Surrogate-model predictions

We ran ML-r2SCAN+rVV10 on P4/nmm CaHI(001) on Cmcm AgCuS(010) and found that its work of separation is 0.29 J/m².
We ran ML-r2SCAN+rVV10 on a Gd2BiO2(101) (I4/mmm)/tantalum diboride (10-11) (P6/mmm) stack and found that its work of separation is 1.5 J/m².
We ran ML-r2SCAN+rVV10 on iridium(111) in contact with tantalum pentoxide (100) (remark: this method failed a lab check: a work of adhesion's change between two substrates) and found that its work of separation is 1.11 J/m².
We ran ML-r2SCAN+rVV10 on a silver hexafluorotantalate (001) (P42/mcm)/barium hexafluorogermanate (10-10) (R-3m) stack and found that its work of separation is 0.32 J/m².
When a platinum monogermanide (001) (Pnma)/dititanium nitride (111) (P42/mnm) stack is calculated with ML-r2SCAN+rVV10, the work of separation is 3.17 J/m².
We ran ML-r2SCAN+rVV10 on a Hf5Si3(0001) (P63/mcm)/zirconium monogermanide (001) (Pnma) stack and found that its work of separation is 3.25 J/m².
When a tetrapalladium sulfide (110) (P-421c)/lithium fluoride (100) (Fm-3m) stack is calculated with ML-r2SCAN+rVV10 (remark: this method failed a lab check: work of separation), the work of separation is 0.57 J/m².
We ran ML-r2SCAN+rVV10 on a VNi3(001) (I4/mmm)/potassium bismuth sulfide (11-20) (R-3m) stack (remark: this method failed a lab check: work of separation) and found that its work of separation is 2.02 J/m².
When a molybdenum digermanide (100) (Pnma)/holmium monotelluride (100) (Fm-3m) stack is calculated with ML-r2SCAN+rVV10, the work of separation is 1.59 J/m².
We ran ML-r2SCAN+rVV10 on a niobium diselenide (0001) (P63/mmc)/strontium(0001) (P63/mmc) stack and found that its work of separation is 2.18 J/m².
When a zinc sulfide (100) (F-43m)/lanthanum copper oxysulfide (001) (P4/nmm) stack is calculated with ML-r2SCAN+rVV10, the work of separation is 1.49 J/m².
When a niobium disilicide (10-11) (P6222)/manganese telluride (10-10) (P63/mmc) stack is calculated with ML-r2SCAN+rVV10 (remark: this method failed a lab check: work of separation), the work of separation is 1.27 J/m².
We ran ML-r2SCAN+rVV10 on I41/amd Zr9S2(001) on Pm-3m NbO(100) and found that its work of separation is 3.65 J/m².
When an AuZn(100) (Pm-3m)/arsenic pentoxide (100) (P212121) stack is calculated with ML-r2SCAN+rVV10 (remark: this method failed a lab check: work of separation), the work of separation is 2.63 J/m².
We ran ML-r2SCAN+rVV10 on a titanium(10-10) (P63/mmc)/Bi2Te2Se(0001) (R-3m) stack (remark: this method failed a lab check: work of separation) and found that its work of separation is 2.41 J/m².
We ran ML-r2SCAN+rVV10 on Fddd TiGe2(111) on I41/amd Sn(110) and found that its work of separation is 1.58 J/m².
When Ru(0001) on ZrSi(210) (FeB structure) is calculated with ML-r2SCAN+rVV10 (remark: this method has passed no lab check, and failed one on pairs that react), the work of separation is 4.05 J/m².
When a silver cobalt oxide (0001) (P63/mmc)/yttrium tantalate (001) (P2/c) stack is calculated with ML-r2SCAN+rVV10, the work of separation is 1.05 J/m².
When an Ir3Si4(100) (Pnma)/diplatinum silicide (101) (I4/mmm) stack is calculated with ML-r2SCAN+rVV10, the work of separation is 2.86 J/m².
When a magnesium germanium nitride (010) (Pna21)/sodium bifluoride (01-12) (R-3m) stack is calculated with ML-r2SCAN+rVV10, the work of separation is 0.9 J/m².
When Fm-3m Pd(100) on P63/mmc NiSb(0001) is calculated with ML-r2SCAN+rVV10, the work of separation is 3.63 J/m².
When a titanium ditelluride (0001) (P-3m1)/aluminum phosphide (111)A (F-43m) stack is calculated with ML-r2SCAN+rVV10 (remark: this method failed a lab check: work of separation), the work of separation is 0.56 J/m².
When a lithium peroxide (10-12) (P63/mmc)/SrMg2N2(0001) (P-3m1) stack is calculated with ML-r2SCAN+rVV10, the work of separation is 1.54 J/m².
When a VIr3(110) (Pm-3m)/bismuth vanadate (010) (Pbcn) stack is calculated with ML-r2SCAN+rVV10 (remark: this method failed a lab check: work of separation), the work of separation is 1.85 J/m².
We ran ML-r2SCAN+rVV10 on P63/mmc Ti2InN(0001) on Fm-3m GeTe(111) (remark: this method failed a lab check: work of separation) and found that its work of separation is 2.88 J/m².
When a lithium(110) (Im-3m)/Ir3Ge7(100) (Im-3m) stack is calculated with ML-r2SCAN+rVV10, the work of separation is 2.23 J/m².
When a LaMg3(100) (Fm-3m)/hafnium(0001) (P63/mmc) stack is calculated with ML-r2SCAN+rVV10, the work of separation is 2.28 J/m².
When Sr(001) on NbB(010) (CrB structure) is calculated with ML-r2SCAN+rVV10 (remark: this method has passed no lab check, and failed one on pairs that react), the work of separation is 1.55 J/m².
We ran ML-r2SCAN+rVV10 on a strontium pyroniobate (010) (Cmc21)/lead sesquioxide (100) (P21/c) stack and found that its work of separation is 0.97 J/m².
We ran ML-r2SCAN+rVV10 on a Ga2AsP(100) (P-4m2) [zincblende (110)]/titanium dioxide (101) (P42/mnm) stack and found that its work of separation is 0.58 J/m².
We ran ML-r2SCAN+rVV10 on Fm-3m Pt(110) on P-3m1 La2O2S(01-11) (remark: this method failed a lab check: work of separation) and found that its work of separation is 1.87 J/m².
We ran ML-r2SCAN+rVV10 on P4/nmm Ta2Se(001) on P42/mnm TiO2(100) (remark: this method failed a lab check: work of separation) and found that its work of separation is 0.36 J/m².